Surrogate-model predictions

Task: estimate the ML-estimated r²SCAN+rVV10 result for a film of NiB(110) on CdTe(110) (remark: this method failed a lab check: work of separation).
Answer: work of separation per unit area 1.2 J/m^2

Task: estimate the ML-estimated r²SCAN+rVV10 result for a film of Rh(111) on BiOCl(001) (remark: this method failed a lab check: work of separation).
Answer: work of separation per unit area 0.6 J/m^2

Q: What does ML-estimated r²SCAN+rVV10 give for a film of Ta2C(01-11) on Ir(111)?
A: The work of separation per unit area is 5.01 J/m^2.

Q: What does ML-estimated r²SCAN+rVV10 give for a film of Mg3NF3(100) on SrO(100)?
A: The work of separation per unit area is 0.67 J/m^2.

Task: estimate the ML-estimated r²SCAN+rVV10 result for a film of FeB(110) on Cr2AlC(10-10).
Answer: work of separation per unit area 2.53 J/m^2

Q: What does ML-estimated r²SCAN+rVV10 give for a film of Mo2GaC(10-10) on SiC(110) [F-43m] (remark: this method failed a lab check: work of separation)?
A: The work of separation per unit area is 2.23 J/m^2.

Q: What does ML-estimated r²SCAN+rVV10 give for a film of Ti6Ge5(011) on SnS(100) (remark: this method failed a lab check: work of separation)?
A: The work of separation per unit area is 1.74 J/m^2.

Task: estimate the ML-estimated r²SCAN+rVV10 result for a film of Ru2Si(001) on NdN(100) (remark: this method failed a lab check: work of separation).
Answer: work of separation per unit area 2.34 J/m^2

Task: estimate the ML-estimated r²SCAN+rVV10 result for the LiGaO2(010)–Tl(0001) interface (remark: this method failed a lab check: a work of adhesion's change between two substrates).
Answer: interface separation energy 0.57 J/m^2

Task: estimate the ML-estimated r²SCAN+rVV10 result for a film of TbHg(110) on hexagonal GaN(11-20) (remark: this method failed a lab check: work of separation).
Answer: work of separation per unit area 2.11 J/m^2

Task: estimate the ML-estimated r²SCAN+rVV10 result for a film of Pd(100) on Y4C5(010).
Answer: work of separation per unit area 3.69 J/m^2

Task: estimate the ML-estimated r²SCAN+rVV10 result for a film of Li(110) on Y5Si3(0001).
Answer: work of separation per unit area 1.49 J/m^2